A machine-learned model estimated all of the following values to approximate the stated functional; they are not calculations or measurements. Some random noise has been added.

In the case of the interface between K(110) and MgO(110) (rock salt structure) containing an amount of Cl equivalent to 2.33 ML (remark: not checked against measurements), the interfacial work of separation from ML-r2SCAN is 0.18 J/m2.
For the Os(0001)/TiO2(100) (rutile structure) interface after the addition of a sheet density of 1.3e15 C atoms per cm² (remark: this method failed a lab check: a work of adhesion's change between two substrates), we find the ML-r2SCAN+rVV10 relaxed work of separation (cost per unit area of detaching the film, with the impurity on the more favourable face) to be about 1.3 J/m2.
Modelling an overlayer of In(101) on B-ended TaB2(0001) (aluminium diboride structure) with 1.3e15 Al atoms per square centimetre at the buried interface (remark: not checked against measurements) with ML-r2SCAN, one finds that the impurity-modified work of separation is 0.99 J/m2.
Our ML-r2SCAN+rVV10 estimate of the relaxed adhesion energy (work per area to split the interface, minimized over which surface keeps the impurity) for an overlayer of Ba(110) on TaN-ended ε-Fe2N-type Ta2N(10-11) with 4.2 C atoms per square nanometre at the buried interface (remark: this method has passed no lab check, and failed one on pairs that react) is 2.4 J/m².
Checked the ML-r2SCAN impurity-modified work of separation for an interface holding Cl impurities at 1.3e15 cm⁻² between Co(0001) and molybdenum disilicide-type WSi2(001) (remark: not checked against measurements) and got 2.34 J/m2.
Result for the Al(001)/C49-type TiSi2(001) boundary decorated with N at 6.3 atoms per nm² (remark: not checked against measurements), ML-r2SCAN level, work of separation (relaxed separated slabs minus the joined interface, per unit area, with the impurity on its preferred side): 1.6 J/m2.
With exchange and correlation described by ML-r2SCAN+rVV10, the relaxed separation energy per unit area for the Nb(110)/LaScO3(010) (orthorhombic perovskite structure) interface with C at a coverage of 1/3 ML (remark: this method failed a lab check: a work of adhesion's change between two substrates) is about 2.9 J/m2.
In ML-r2SCAN, the interfacial work of separation (both surfaces relaxed, impurity retained by the one that binds it more strongly) associated with the Ir(001)/CaF2(111) (fluorite structure) boundary decorated with 7.9e14 atoms/cm² of F (remark: not checked against measurements) is 0.2 J/m².
